Please note that all values here are machine-learned estimates of the indicated method's results, not actual calculations or measurements. Some random noise has been added.

Within estimated r2SCAN, the relaxed separation work for the interface between In(101) and HfC(001) (rock salt structure) containing 5.1e14 atoms/cm² of N (remark: not checked against measurements) comes to about 0.89 J/m2.
The estimated HSE06 functional places the pair stabilization energy (energy saved by combining two neutral defects into a neutral complex) for Sc on the Ge sublattice immediately neighbouring the Si vacancy in SiGe (F-43m) at 2.83 eV.
Within the estimated r2SCAN approximation, the segregation energy (final minus initial energy as the dopant leaves the semiconductor interior for the best interface site) for the C interstitial at the Sr (fcc)/Si(111) interface (remark: an idealized interface) takes the value -2.0 eV.
We report the estimated HSE06 binding energy (separated minus paired, all defects neutral) for fluorite CeO2 with Mg substituting for Ce sitting right next to an interstitial W atom as 4.1 eV.
